Rough figures, taken from calculations and perturbed at random

theta-Al2O3 (space group C2/m), F on the O sublattice as a nearest neighbour of the V_O defect | approximate HSE06 | position of the 0/-1 level above the VBM: 5.78 eV
monoclinic HfO2 (space group P21/c), nearest-neighbour configuration of the Y_Hf substitutional defect and the S-on-O substitution | approximate HSE06 (remark: a level of S_O–Y_Hf may be missing) | transition level for +3/+1 relative to the VBM: 1.53 eV
α-quartz SiO2, nearest-neighbour pair of H at an interstitial site and a single S atom replacing O | approximate HSE06 (remark: the host may rearrange around S_O–H_i(+2)) | E(+2/+1) − E_VBM: 0.18 eV